Rough figures, taken from calculations and perturbed at random.

The table lists the approximate HSE06 hybrid DFT band offset shift (Ge − Si) for O_i at the Ge/Si(001) heterointerface (1.69·10¹⁴ at./cm²) (remark: a nearly equal site gives another shift) as 0.06 eV.
If approximate r²SCAN with hybrid band edges is used for the Al₀.₇Si₀.₃O₀.₆₆N₀.₆₆/GaN interface (remark: a learned potential made the glass), the resulting valence band offset (barrier for holes) is about 0.0 eV.
Estimated binding energy of the complex (isolated defects minus complex) for Al_C× + Si_C× -> (Al_C–Si_C)× for a Si_C-Al_C pair in cubic diamond (C) (approximate HSE06 hybrid DFT): -0.90 eV.
In approximate r²SCAN+rVV10, the work of separation W_sep associated with Heusler Co₂MnGe (100)/PbFCl-type LaSF (001) (remark: this method failed a lab check: work of separation) is about 2.7 J/m2.
Using approximate HSE06 hybrid DFT, we find that the (−2/−1) CTL above the VBM for W on Hf's site next to interstitial O in HfZrO4 (Pc, an ordered alloy) is about 4.15 eV.
The upper-bound migration barrier for 2D percolation within the (0 1 0) plane that approximate r2SCAN meta-GGA assigns to diffusion of interstitial iron in ordered ferroelectric Hf₀.₅Zr₀.₅O₂ (3+ charge state, unpaired electrons: 1) (remark: If the spin changes on the way, to 3 unpaired electrons, the barrier in r2SCAN in the smaller cell could be as low as 2.37 eV; If the spin changes on the way, to 5 unpaired electrons, the barrier in r2SCAN could be as low as 2.23 eV; If the spin changes on the way, to 5 unpaired electrons, the barrier in HSE06 could be as low as 2.06 eV) is 3.41 eV.
In the case of a tetragonal Ni₃P (110)/PbFCl-type LaSF (001) stack (remark: this method failed a lab check: a barrier's change between two metals on one substrate), the barrier height Φ_Bp from approximate r²SCAN+rVV10 with HSE06 band edges is about 2.15 eV.
